Calculated results with some random noise added

We ran approximate HSE06 hybrid DFT on a defect pair of Zn on the Ga site and Si on the Ga site in β-Ga2O3 and found that its E_CBM - E(0/+) is 3.28 eV.
When N on B's site next to interstitial H in h-BN in P63/mmc is calculated with approximate HSE06 hybrid DFT (remark: some electrons of N_B–H_i(-3) may be the host's own; N_B–H_i(-3) may not be converged), the E_CBM - E(3-/2-) is 0.44 eV.
When Sc on Si's site next to Si on C's site in 4H-SiC in P63mc is calculated with approximate HSE06 hybrid DFT (remark: Sc_Si–Si_C(+4) may not be converged), the E_CBM - E(3+/4+) is 2.97 eV.
When a defect pair of Ta on the Hf site and Mg on the Hf site in monoclinic HfO2 in P2_1/c is calculated with approximate HSE06 hybrid DFT (remark: the host may rearrange around Mg_Hf–Ta_Hf(+1)), the E_CBM - E(-/+) is 4.3 eV.
When Zn on Si's site next to interstitial Ni in diamond cubic Si in Fd-3m is calculated with approximate HSE06 hybrid DFT (remark: at or just beyond a band edge in HSE06), the E_CBM - E(2-/-) is 0.11 eV.
When a defect pair of a missing N atom and Sc on the Ga site in GaN is calculated with approximate HSE06 hybrid DFT, the E_CBM - E(-/0) is -0.52 eV.
When S on C's site in C in Fd-3m is calculated with approximate HSE06 hybrid DFT, the E_CBM - E(+/2+) is 2.71 eV.
We ran approximate HSE06 hybrid DFT on interstitial O in HfZrO4 in Pc (an ordered alloy) (remark: the host may rearrange around O_i(+2)) and found that its E_CBM - E(0/2+) is 4.66 eV.
We ran approximate HSE06 hybrid DFT on a vacancy of Ge next to interstitial O in zinc-blende SiGe in F-43m (an ordered alloy) (remark: the host may rearrange around v_Ge–O_i(-1); v_Ge–O_i can rearrange into a lower defect) and found that its E_CBM - E(-/0) is 0.44 eV.
We ran approximate HSE06 hybrid DFT on a defect pair of B on the Si site and B on the Si site in zircon-type HfSiO4 (remark: the host may rearrange around B_Si–B_Si(+1); a lower state of B_Si–B_Si(+1) may be missing) and found that its E_CBM - E(2-/+) is 5.23 eV.
We ran approximate HSE06 hybrid DFT on a defect pair of a missing Al atom and Ga on the Al site in sapphire (Al2O3) (remark: Ga_Al–v_Al can rearrange into a lower defect) and found that its E_CBM - E(-/0) is 6.94 eV.
We ran approximate HSE06 hybrid DFT on a defect pair of an O self-interstitial and Nb on the Zr site in m-ZrO2 (remark: Nb_Zr–O_i(-3) is lower with its parts further apart; the host may rearrange around Nb_Zr–O_i(-3)) and found that its E_CBM - E(3-/2-) is 0.11 eV.
We ran approximate HSE06 hybrid DFT on a defect pair of P on the Si site and P on the Si site in Si2N2O in Cmc2_1 and found that its E_CBM - E(0/2+) is 3.52 eV.
We ran approximate HSE06 hybrid DFT on a defect pair of a missing N atom and Hf on the Al site in AlN and found that its E_CBM - E(2-/-) is 0.6 eV.
When N on O's site next to S on O's site in α-quartz SiO2 in P3221 is calculated with approximate HSE06 hybrid DFT, the E_CBM - E(0/+) is 4.98 eV.